Source of all values: a machine-learned model estimating the named method's output, not calculations or measurements. Some random noise has been added.

We consider the silicon-bismuth pair (Si_O–Bi_Ti) in rutile titanium(IV) oxide, for which the estimated HSE06 E_bind (> 0 is attractive) for neutral defects is 2.8 eV.
Checked the estimated HSE06 total binding energy for a dopant-vacancy complex of composition SeC2V in α-germanium (remark: all defects neutral) and got about 2.6 eV.
In the case of the Ca_{La}–Fᵢ pair in rhombohedral lanthanum aluminate, the complex binding energy (neutral pair from neutral constituents, positive if bound) from estimated HSE06 is 1.05 eV.
Method: estimated r2SCAN+rVV10; property: relaxed separation energy per unit area; structure: an interface holding O at a dose of 1.3e15 cm^-2 between TiN (001) and TiSi-terminated Mn5Si3-structured Ti5Si3 (0001) (remark: this method has passed no lab check, and failed one on pairs that react); value: 1.24 J m-2.
Entry for Mg on B's site next to interstitial N in cubic BAs (F-43m): estimated HSE06 binding energy (positive if they attract) (between neutral defects) = 1.07 eV.
Modelling the Ga4V complex in germanium after capturing one Cu atom in an interstitial position with estimated HSE06, one finds that the capture energy (drop in energy on adding one neutral interstitial to the neutral cluster) is about 2.6 eV.
This section concerns an extra H atom between lattice sites at the interface that Si (111) forms with ScSi (remark: an idealized interface), whose segregation energy (dopant energy at the best interface site minus that inside the semiconductor) in estimated r2SCAN is -1.1 eV.
The estimated HSE06 prediction for the binding energy (positive if they attract) (between neutral defects) of a pair made of Co in an interstitial position and a N substitutional on O in alpha-alumina (R-3c) is 6.05 eV.
